ML-r²SCAN with HSE06 band edges predicts that a film of PtGa2 on AlN(10-10) (remark: this method failed a lab check) has an electron barrier height of 2.97 eV.
ML-r2SCAN gives a-SiO2/(Tb,Ba)Ox/a-HfO2 (Tb:Ba = 75:25 in the interlayer) (remark: a learned potential made the glass; this method failed a lab check; the HfO2 is largely crystalline) a shift in threshold voltage of -0.723 V.
ML-r²SCAN on a learned potential's paths gives Na migration by the interstitial mechanism in Na3Al (space group Pmmn) (path: the easiest) a migration barrier of 0.01 eV.
ML-HSEsol predicts that tetragonal Cs7NaPd4I24 (space group I-42m) has a heat of formation of -0.87 eV atom⁻¹.
ML-r2SCAN predicts that Tl3Ga/Al2O3 (remark: a learned potential made the glass; this method failed a lab check) has an effective metal work function of 3.77 eV.
an ML model of a dielectric-dependent hybrid+SOC predicts that the Ba0.5Sr0.5HfO3/Ba0.5Pb0.5SnO3 heterojunction on SrTi0.75Ge0.25O3(001) (remark: this method failed a lab check) has a conduction band lineup (second layer measured from the first layer) of -2.27 eV.
ML-r2SCAN predicts that orthorhombic CaAlFe10Ni4Au (space group Pnma) has a heat of formation of -0.05 eV atom⁻¹.
ML-r2SCAN gives hexagonal BaV2CuNiO8 (space group P6_422) an effective hole mass of 14.3 mₑ.
ML-r2SCAN predicts that monoclinic Bi2TiO5 (space group C2/c) (at 300 K) has a lattice contribution to thermal conductivity in the isotopically pure limit of 1.14 W/mK.
ML-r²SCAN with HSE06 band edges gives a vacant H site in triclinic Ga(TeO3)(OH) (space group P-1) (remark: further charges may be stable) a (0/-) thermodynamic transition level above the valence band edge of 1.62 eV.
ML-r²SCAN+rVV10 gives amorphous Sn–Mg–Hf–O (28 at.% Sn, 4.9 at.% Mg, 2.1 at.% Hf and 65 at.% O) (remark: a learned potential made the glass) a mass density of 6.45 g/cm³.
ML-HSE06+SOC gives Al0.0625Ga0.9375As/Al0.6875Ga0.3125As on AlAs(001) (remark: this method failed a lab check) a valence band lineup (first layer measured from the second layer) of 0.37 eV.
an ML model of a learned potential predicts that amorphous SiTe (atomic ratio Si:Te = 23:77) has a mass density of 4.69 g/cm³.
ML-r2SCAN predicts that trigonal TmCuO2 (space group P3m1) has a heat of formation of -2.56 eV atom⁻¹.
ML-r2SCAN gives orthorhombic Ta3NbVW3 (space group Pma2) a shear modulus of elasticity of 66 GPa.
ML-r2SCAN predicts that trigonal La9Cu2Sn (space group P-3c1) has an unscreened plasma frequency of 2.24 eV.